Approximate values from a learned model for real and hypothetical materials (not first-principles results).

According to ML-r2SCAN, Cs₅CuP₂ (No. 194) (remark: without LO-TO splitting) has an ω_max(Γ) of 331 cm^-1. At the ML-r2SCAN+rVV10 level, the (011̄2) face of AgGdO₂ (No. 166) shows an ionization energy of 5.09 eV.